| compound | symmetry | case | functional | remark | result |
|---|---|---|---|---|---|
| AgTaO3/NaNb0.75Sb0.25O3 on Sr0.5Pb0.5ZrO3(001) | - | - | an ML model of a dielectric-dependent hybrid + spin-orbit coupling | this method failed a lab check | hole barrier from the first layer into the second 0.44 eV |
| Ca₂ScPaO₆ | No. 146 | - | ML-r2SCAN | - | hole mass 3.7 m_e |
| MgIr₂/InAlAs₂ (001) | - | - | ML-r2SCAN with HSE06 band edges | this method failed a lab check | electron barrier 0.47 eV |
| TlBrO4 | I41/a | - | ML-HSE06 | without LO-TO splitting | highest zone-center phonon frequency 886 cm⁻¹ |
| MoRe2 | Pa-3 | - | ML-r2SCAN | - | predicted band gap 0.00 eV |
| interface between Pt (111) and LiTaO₃ (101̄0) (lithium niobate structure) | - | - | ML-r2SCAN+rVV10 with HSE06 band edges | - | electron barrier 2.26 eV |
| BaGe₂O₄ | No. 143 | - | ML-PBEsol+U | without LO-TO splitting | highest zone-center phonon frequency 814 cm⁻¹ |
| AlCoCu₂SeO₇ | No. 74 | - | ML-r2SCAN+U | - | hole mass 4.1 m_e |
| La (0001) (P6₃/mmc)/Cu₂CdSnS₄ (001) (I4̄2m) contact | - | - | ML-r2SCAN+rVV10 with HSE06 band edges | this method failed a lab check | electron barrier 0.36 eV |
| amorphous Ta₀.₅₉Si₀.₄₁Ox | - | - | ML-HSE06 | a learned potential made the glass | predicted gap with tail states 4.96 eV |
| In0.375Al0.625As0.125P0.875/Al0.1875Ga0.8125As0.75Sb0.25 on Si(001) | - | - | ML-HSE06 + spin-orbit coupling | this method failed a lab check | electron barrier from the first layer into the second 0.25 eV |
| PbHgO₂ | No. 9 | - | ML-r2SCAN | - | static dielectric constant 15.5 |
| β-(InₓGa₁₋ₓ)₂O₃ (x = 0.125)/β-(InₓGa₁₋ₓ)₂O₃ (x = 0.25) (substrate: β-Al₀.₂₅In₀.₂₅Ga₁.₅O₃(001)) | - | - | an ML model of a dielectric-dependent hybrid + spin-orbit coupling | this method failed a lab check | hole barrier from the first layer into the second -0.09 eV |
| RuAu₃P₃ | No. 2 | - | ML-HSE06 | - | predicted band gap 0.00 eV |
| InₓGa₁₋ₓP (x = 0.5625)/GaP (substrate: GaP(001)) | - | - | ML-HSE06 + spin-orbit coupling | this method failed a lab check | electron barrier from the first layer into the second 0.19 eV |
| 1L-BiOCl supported on PdBi₂ | - | - | ML-r2SCAN+rVV10 | - | unrelaxed work of separation 0.27 J/m² |
| amorphous Ge-Sr-Si-O-N (cation ratio Ge:Sr:Si = 73:19:8, N/(N+O) = 0.65) | - | - | ML-r2SCAN+rVV10 | a learned potential made the glass | Young's modulus 103 GPa |
| Rb₂MgGeTe₄ | No. 121 | - | ML-r2SCAN | - | shear modulus 10.6 GPa |
| LaYO₃ (001) (Pnma)/SnO₂ (110) (P4₂/mnm) stack | - | - | ML-r2SCAN+rVV10 with HSE06 band edges | - | valence offset (film less substrate) 0.43 eV |
| PtMoO₄ | No. 14 | - | ML-r2SCAN+U | - | predicted band gap 0.63 eV |
| Ir₃V/a-HfO₂ | - | - | ML-r2SCAN | a learned potential made the glass; this method failed a lab check | effective work function 4.52 eV |
| Sc₆B₂SbHSe₁₄ | No. 44 | - | ML-r2SCAN+rVV10 | - | mean electron effective mass 0.79 electron masses |
| amorphous Ta69La31 oxide | - | - | ML-r2SCAN+rVV10 | a learned potential made the glass | Young's modulus 85 GPa |
| CsRb₃InSbSe₆ | No. 8 | for T = 300 K | ML-r2SCAN+rVV10 | - | isotopically pure lattice thermal conductivity 0.260 W/(m K) |
| Nb₂PtS₆ bilayer | - | - | ML-r2SCAN+rVV10 | this method failed a lab check | work of separation 0.352 J/m² |
| Pd₆Cu₂Au | No. 69 | - | ML-r2SCAN | - | plasma frequency 5.76 eV |
| interface between La (111) and NbO (110) (niobium monoxide structure) | - | - | ML-r2SCAN+rVV10 | this method failed a lab check | work of separation 2.90 J/m² |
| Ca₂LaMg₅ | No. 139 | - | ML-r2SCAN | - | plasma frequency 3.34 eV |
| largely disordered Al₃Pb/a-Al₂O₃, interfacial oxygen 4.5 nm⁻² | - | - | ML-r2SCAN | a learned potential made the glass | unrelaxed work of separation 2.39 J/m² |
| MnZrGa6·5H2O | C2 | (001) surface | ML-r2SCAN+U+rVV10 | - | ionization potential 5.35 eV |
| CaTi₄O₈ | No. 12 | - | ML-r2SCAN+U+rVV10 | - | bulk modulus 91 GPa |
| V3Pt on BeTe(110) | - | - | ML-r2SCAN | - | interface energy 1.33 J/m² |